Approximate values from a learned model for real and hypothetical materials (not calculations).

Q: What does ML-HSE06 give for the point defect V_N in monoclinic TaCa2N3 [C2/c] (remark: further charges may be stable)?
A: The ε(+1/0) − E_v is 2.56 eV.

Q: What does ML-HSE06 give for the point defect C_N in triclinic C28H18N6 [P-1] (remark: further charges may be stable)?
A: The ε(+1/0) − E_v is 0.24 eV.

Task: estimate the ML-HSE06 result for the point defect Se_F in orthorhombic Al2Ba3F12 [Pnnm] (remark: further charges may be stable).
Answer: ε(+1/0) − E_v 3.70 eV

Task: estimate the ML-r2SCAN with HSE06 band edges result for the point defect V_O in monoclinic bismuth phosphate [C2/c] (remark: further charges may be stable).
Answer: ε(+1/0) − E_v 2.52 eV

Task: estimate the ML-r2SCAN with HSE06 band edges result for O vacancy in Sc2TiO5 [P1] (remark: further charges may be stable).
Answer: ε(+1/0) − E_v 4.14 eV

Q: What does ML-r2SCAN+rVV10 with HSE06 band edges give for Tb on Ca's site in Ca3SnO [Pm-3m] (remark: further charges may be stable; 4f levels left out)?
A: The ε(+1/0) − E_v is 0.29 eV.

Task: estimate the ML-r2SCAN with HSE06 band edges result for interstitial O in Ca4OSe3 [Pmn21] (remark: further charges may be stable).
Answer: ε(+1/0) − E_v 0.41 eV

Q: What does ML-r2SCAN+rVV10 with HSE06 band edges give for the point defect C_N in hexagonal Ba3SbN [P6_3/mmc] (remark: further charges may be stable)?
A: The ε(+1/0) − E_v is 0.38 eV.

Q: What does ML-HSE06 give for the point defect Ga_S in monoclinic gallium(III) sulfide [Cc] (remark: further charges may be stable)?
A: The ε(+1/0) − E_v is 1.74 eV.

Q: What does ML-HSE06 give for the point defect Sr_Ag in tetragonal silver antimony sulfide [I-42d] (remark: further charges may be stable)?
A: The ε(+1/0) − E_v is 1.62 eV.

Q: What does ML-HSE06 give for Br on O's site in Y3BiO3 [C2/m] (remark: further charges may be stable)?
A: The ε(+1/0) − E_v is 0.22 eV.

Q: What does ML-HSE06 give for the point defect Co_Al in monoclinic Al2La4O9 [P2_1/c] (remark: further charges may be stable)?
A: The ε(+1/0) − E_v is 1.24 eV.

Q: What does ML-DD-RSH-CAM give for the point defect Sr_i in rhombohedral strontium arsenide [R-3c] (remark: further charges may be stable)?
A: The ε(+1/0) − E_v is 1.74 eV.

Task: estimate the ML-HSE06 result for the point defect V_Zr in monoclinic Zr2Ca4O7F2 [P2_1/c] (remark: further charges may be stable).
Answer: ε(+1/0) − E_v 1.23 eV

Task: estimate the ML-r2SCAN with HSE06 band edges result for the point defect V_O in triclinic ZnSrK14O9 [P-1] (remark: further charges may be stable).
Answer: ε(+1/0) − E_v 2.51 eV

Q: What does ML-HSE06 give for the point defect F_O in orthorhombic potassium metatitanate [Cmcm] (remark: further charges may be stable)?
A: The ε(+1/0) − E_v is 4.25 eV.

Task: estimate the ML-r2SCAN with HSE06 band edges result for the point defect Cl_O in cubic Sc2Ni2O7 [Fd-3m] (remark: further charges may be stable).
Answer: ε(+1/0) − E_v 1.86 eV

Q: What does ML-DD-RSH-CAM give for F on O's site in Ga2O3 [P-421c] (remark: further charges may be stable)?
A: The ε(+1/0) − E_v is 5.81 eV.

Q: What does ML-r2SCAN with HSE06 band edges give for Si vacancy in Ca6Si3Sn2GeAs12 [I-4] (remark: further charges may be stable)?
A: The ε(+1/0) − E_v is 0.27 eV.

Q: What does ML-HSE06 give for the point defect Sb_Te in cubic lead telluride [Fm-3m] (remark: further charges may be stable)?
A: The ε(+1/0) − E_v is 0.06 eV.

Task: estimate the ML-r2SCAN with HSE06 band edges result for the point defect V_Ra in triclinic ZnRaP2O7 [P-1] (remark: further charges may be stable).
Answer: ε(+1/0) − E_v 0.48 eV

Q: What does ML-r2SCAN with HSE06 band edges give for B on U's site in UB2O6 [C2/c] (remark: further charges may be stable)?
A: The ε(+1/0) − E_v is 1.26 eV.

Task: estimate the ML-DD-RSH-CAM result for N vacancy in BaBe3SiN4 [I41/a] (remark: further charges may be stable).
Answer: ε(+1/0) − E_v 3.94 eV

Q: What does ML-r2SCAN+rVV10 with HSE06 band edges give for interstitial Mg in MgS [F-43m] (remark: further charges may be stable)?
A: The ε(+1/0) − E_v is 4.05 eV.